Estimates for ideal, clean interfaces

crystal & theory & remark & interfacial work of separation [J m-2] \\
\hline
FeAl$_6$(001) (Cmcm)/Ta(111) (Im$\bar{3}$m) junction & ML-estimated r²SCAN+rVV10 & - & 4.3 \\
Pnnm NiSb2(110) on P-3m1 CaZn2As2(10-11) & ML-estimated r²SCAN+rVV10 & this method failed a lab check: work of separation & 0.91 \\
NaTmS$_2$(10$\bar{1}$4) (R$\bar{3}$m)/SrSe(100) (Fm$\bar{3}$m) junction & ML-estimated r²SCAN+rVV10 & - & 0.51 \\
rock salt-structured NbC(110)/Cd(0001) interface & ML-estimated r²SCAN+rVV10 & this method has passed no lab check, and failed one on pairs that react & 2.12 \\
TaNi$_2$(001) (I4/mmm)/LiBr(100) (Fm$\bar{3}$m) junction & ML-estimated r²SCAN+rVV10 & this method failed a lab check: work of separation & 0.58 \\
Fd-3m YPt2(110) on Fm-3m HfB12(100) & ML-estimated r²SCAN+rVV10 & - & 3.57 \\
TiGa$_3$(101) (I4/mmm)/Ti$_5$Te$_4$(110) (I4/m) junction & ML-estimated r²SCAN+rVV10 & - & 1.32 \\
YSi(010) (Cmcm)/LaAsTe(101) (Pnma) junction & ML-estimated r²SCAN+rVV10 & this method failed a lab check: work of separation & 1.06 \\
YPt$_2$(111) (Fd$\bar{3}$m)/NbGa$_3$(101) (I4/mmm) junction & ML-estimated r²SCAN+rVV10 & - & 3.28 \\
NbSi$_2$(10$\bar{1}$1) (P6$_2$22)/Zn$_3$Mo$_2$O$_9$(001) (P2$_1$/m) junction & ML-estimated r²SCAN+rVV10 & this method failed a lab check: work of separation & 1.09 \\
MgAu(100) (Pm$\bar{3}$m)/Nb$_5$Se$_4$(110) (I4/m) junction & ML-estimated r²SCAN+rVV10 & - & 1.38 \\
Pt$_2$Si(112) (I4/mmm)/BaTiO$_3$(110) (P4mm) junction & ML-estimated r²SCAN+rVV10 & this method failed a lab check: work of separation & 1.38 \\